Neural-network predictions for real and hypothetical materials

Calculations on rhombohedral SrCoP2O8 (No. 148) with ML-DFT-HSE06 yield an electronic polarizability of 17.0 Å³ per formula unit.